# Properties predicted by machine learning (not simulated directly)

| compound | symmetry | system | method | remark | result |
|---|---|---|---|---|---|
| P63/mmc InGaO3(11-20) on R-3m CdCN2(11-20) | - | - | ML-r2SCAN+rVV10 | - | shortest distance across the interface 2.1 Å |
| Zr6Se2OGa3 | C2/m, #12 | - | ML-r2SCAN | - | lowest plasmon energy 17 eV |
| Sc4CaS7 | Pmmn, #59 | - | ML-r2SCAN+rVV10 shifted to the HSE06 gap | - | theoretical maximum power conversion efficiency of a 0.5 μm thick solar cell from direct absorption 10 % |
| SnCaLi2S4 | P-42_1m, #113 | temp. 300 K | ML-r2SCAN | - | percentage contribution of tunneling to thermal conductivity 11 |
| Os2BaO6 | P-1, #2 | - | ML-r2SCAN | - | largest local moment 1.0 Bohr magnetons |
| Bi10Te5Se4S6 | P-1, #2 | - | ML-r2SCAN+rVV10 shifted to the HSE06 gap | - | theoretical maximum power conversion efficiency of a 0.5 μm thick solar cell from direct absorption 22 % |
| NbTiSb | P4mm, #99 | - | ML-r2SCAN | - | elastic constant C66 109 GPa |
| Ga3Rh | P6_3/mmc, #194 | - | ML-r2SCAN | - | density 8.2 g/cm3 |
| ErSrAsO5 | P-1, #2 | - | ML-HSE06 | 4f levels left out | estimated SOC-corrected minimum direct gap 5.4 eV |
| Ba3La2Re3GePd4 | P2_1/m, #11 | - | ML-r2SCAN | - | DOS at the Fermi level 0.55 per eV per atom |
| GaZn2Mn2 | I4/mmm, #139 | - | ML-r2SCAN | - | largest local moment 3.7 Bohr magnetons |
| UTlO3Cl | P2_1/m, #11 | - | ML-r2SCAN | - | polaronic hole mass 6 m₀ |